Surrogate-model predictions

I4/mcm dihafnium silicide (001) on a F-43m cadmium telluride (100) substrate by ML-predicted r²SCAN+rVV10 (remark: this method failed a lab check: work of separation) => work of separation per unit area 2.43 J/m²
Pm-3m ScPt(110) on a P4/nmm calcium hydride iodide (001) substrate by ML-predicted r²SCAN+rVV10 (remark: this method failed a lab check: work of separation) => work of separation per unit area 0.33 J/m²
R-3c Ni3C(10-14) on I4/mcm TiSb2(101) by ML-predicted r²SCAN+rVV10 => work of separation per unit area 3.38 J/m²
P4/nmm HfSiS(001) on P42/nmc ZrO2(100) by ML-predicted r²SCAN+rVV10 (remark: this method failed a lab check: work of separation) => work of separation per unit area 0.8 J/m²
Pm-3m lanthanum tristannide (111) on a F-43m boron arsenide (111)A substrate by ML-predicted r²SCAN+rVV10 (remark: this method failed a lab check: work of separation) => work of separation per unit area 2.02 J/m²
Fd-3m germanium(111) on a Fm-3m lithium fluoride (100) substrate by ML-predicted r²SCAN+rVV10 => work of separation per unit area 0.3 J/m²
C2/m SrBi2O4(100) on an Imma silicon triboride (010) substrate by ML-predicted r²SCAN+rVV10 => work of separation per unit area 0.98 J/m²
Pm-3m trinickel silicide (100) on an I4/mmm Ca4Sb2O(001) substrate by ML-predicted r²SCAN+rVV10 (remark: this method failed a lab check: work of separation) => work of separation per unit area 2 J/m²
Cmcm Zr3AlN(021) on a Cmcm CaAg(010) substrate by ML-predicted r²SCAN+rVV10 => work of separation per unit area 1.82 J/m²
Imma BaAg2(011) on an I4/m Nb5Te4(110) substrate by ML-predicted r²SCAN+rVV10 => work of separation per unit area 0.87 J/m²
calcium(001) on calcium molybdate (001) (scheelite type) by ML-predicted r²SCAN+rVV10 (remark: this method failed a lab check: a work of adhesion's change between two substrates) => interface separation energy 1.39 J/m²
P63mc copper(I) iodide (0001)B on a F-43m gallium antimonide (111)A substrate by ML-predicted r²SCAN+rVV10 => work of separation per unit area 0.89 J/m²